Output of a DFT surrogate for known or invented materials

At the ML-r2SCAN+rVV10 level, Ba2 F2 Hg1 Te2 (#115) shows a mean electron mass of 0.3 m_e.
According to ML-r2SCAN+rVV10, Be1 Cd2 Mg1 S4 (#4) has a mean electron mass of 0.25 m_e.
At the ML-r2SCAN+rVV10 level, C18H14F2N2Sr (#2) shows a mean electron mass of 6 m_e.
According to ML-DFT (r2SCAN), H4 Mo2 O10 Si3 (#122) has a mean electron mass of 11 m_e.
At the ML-r2SCAN+rVV10 level, Al1 K1 Mg1 Sb2 (#12) shows a mean electron mass of 0.4 m_e.
At the ML-DFT (r2SCAN) level, Ba1 Cu2 S3 Sr1 (#158) shows a mean electron mass of 0.5 m_e.
According to ML-DFT (r2SCAN), F5 Ti1 Tl1 (#62) has a mean electron mass of 8 m_e.
According to ML-DFT (r2SCAN), Zn2SeS (P-4m2) has a mean electron mass of 0.17 m_e.
According to ML-DFT (r2SCAN), B2 Ga1 Nb1 O6 (#31) has a mean electron mass of 1.4 m_e.
According to ML-DFT (r2SCAN), La1 Lu3 S6 (#11) has a mean electron mass of 0.7 m_e.
At the ML-HSE06 with spin-orbit coupling where it matters, over all directions level, S2 Sb2 Sr5 (#46) shows a mean electron mass of 0.4 m_e.
At the ML-HSE06 with spin-orbit coupling where it matters, over all directions level, LiTa2SbO8 (P-1) (carriers: electrons) shows a mean electron mass of 1.4 m_e.
At the ML-r2SCAN+rVV10 level, Ag2 Np1 Pd2 S4 (#2) shows a mean electron mass of 2.4 m_e.
At the ML-DFT (r2SCAN) level, Er3Ga5O12 garnet shows a mean electron mass of 0.3 m_e.
According to ML-r2SCAN+U, Cs1 In2 K1 Mn1 O6 (#29) has a mean electron mass of 4 m_e.
According to ML-r2SCAN+U, F7 Fe1 Zr1 (#36) has a mean electron mass of 36 m_e.
According to ML-r2SCAN+rVV10, C12H6CsN4O2S (P21/m) has a mean electron mass of 5 m_e.
At the ML-HSE06 with spin-orbit coupling where it matters, over all directions level, Ag2 S4 Si1 Sr1 (#121) shows a mean electron mass of 0.25 m_e.
At the ML-r2SCAN+rVV10 level, C4H16I4N2O2Pb (P21/c) shows a mean electron mass of 0.4 m_e.
At the ML-r2SCAN+rVV10 level, Al1 Ge2 Te1 (#2) shows a mean electron mass of 0.3 m_e.
According to ML-r2SCAN+rVV10, S1 Se2 Sr3 (#139) has a mean electron mass of 0.4 m_e.
According to ML-r2SCAN+U, F5 Ge1 Nb1 (#15) has a mean electron mass of 10 m_e.
According to ML-r2SCAN+rVV10, NaIn2AgI4Cl4 (P2/c) has a mean electron mass of 0.5 m_e.
According to ML-r2SCAN+rVV10, Ce1 K2 Se4 Y1 (#147) has a mean electron mass of 5 m_e.